Estimated by a model fitted to DFT

interface between Al3Sc(111) and MgCO3(10−14) (calcite structure) by ML-r2SCAN+rVV10 (remark: this method failed a lab check: a work of adhesion's change between two substrates) → reversible work per unit area to separate the interface into two free surfaces 0.5 J m⁻²
P-3m1 Ge2Sb2Te5(0001) on Cmcm KCuO2(010) by ML-r2SCAN+rVV10 → work per unit area to separate the interface into two free surfaces 0.15 J m⁻²